ML-r2SCAN gives glassy Al$_{0.6}$Y$_{0.22}$Sr$_{0.18}$O$_{1.171}$N$_{0.16}$ (remark: a learned potential made the glass) a zero-frequency dielectric constant of 11.7. ML-r2SCAN gives glassy 50.4P$_{2}$O$_{5}$·19.5TiO$_{2}$·18BaO·12WO$_{3}$ (remark: a learned potential made the glass) a zero-frequency dielectric constant of 8.4. ML-r2SCAN gives glassy Ge$_{45}$Si$_{22}$Se$_{33}$ (remark: a learned potential made the glass) a zero-frequency dielectric constant of 15.8. ML-r2SCAN predicts that glassy Co$_{21}$Si$_{64}$O$_{5}$H$_{10}$ (mass density 1.671 g cm⁻³) (remark: a learned potential made the glass) has a zero-frequency dielectric constant of 12.4. ML-r2SCAN predicts that glassy Hf$_{0.82}$Al$_{0.1}$Zr$_{0.08}$O$_{1.37}$N$_{0.386}$ (remark: a learned potential made the glass) has a zero-frequency dielectric constant of 21.3. ML-r2SCAN gives amorphous Hf45Te27W22Ti6 oxide (remark: a learned potential made the glass) a zero-frequency dielectric constant of 15.7. ML-r2SCAN predicts that glassy Zr$_{11}$B$_{19}$P$_{56}$N$_{14}$ (mass density 2.865 g cm⁻³) (remark: a learned potential made the glass) has a zero-frequency dielectric constant of 19.4. ML-r2SCAN predicts that glassy 56.2WO$_{3}$·35.7CaO·8.1La$_{2}$O$_{3}$ (remark: a learned potential made the glass) has a zero-frequency dielectric constant of 12.2. ML-r2SCAN gives amorphous Si74Hf26 oxide (remark: a learned potential made the glass) a zero-frequency dielectric constant of 5.90. ML-r2SCAN gives amorphous Sr32Hf30W26B12 oxide (remark: a learned potential made the glass) a zero-frequency dielectric constant of 11.9. ML-r2SCAN predicts that glassy As$_{32}$Te$_{25}$Se$_{43}$ (remark: a learned potential made the glass) has a zero-frequency dielectric constant of 16.3. ML-r2SCAN predicts that glassy 45.4ZrO$_{2}$·35.7SiO$_{2}$·8.1La$_{2}$O$_{3}$·10.8HfO$_{2}$ (remark: a learned potential made the glass) has a zero-frequency dielectric constant of 15.4. ML-r2SCAN gives glassy Zn$_{16}$Sb$_{6}$Te$_{52}$Se$_{26}$ (remark: a learned potential made the glass) a zero-frequency dielectric constant of 26.3. ML-r2SCAN gives glassy 59SnO$_{2}$·30ZnO·11SiO$_{2}$ (remark: a learned potential made the glass) a zero-frequency dielectric constant of 13.4. ML-r2SCAN predicts that glassy Ag$_{50}$As$_{13}$Se$_{37}$ (remark: a learned potential made the glass) has a zero-frequency dielectric constant of 20.7. ML-r2SCAN gives amorphous Sb51Se45S4 (remark: a learned potential made the glass) a zero-frequency dielectric constant of 31.2.